Calculated results with some random noise added

| formula | space group | system | theory | binding energy (attraction positive) for Al_Hf(-1) + Ta_Hf(+1) → Al_Hf–Ta_Hf(0) [eV] |
|---|---|---|---|---|
| monoclinic HfO2 | P21/c | Ta on the Hf sublattice immediately neighbouring Al substituting for Hf | approximate HSE06 | 0.7 |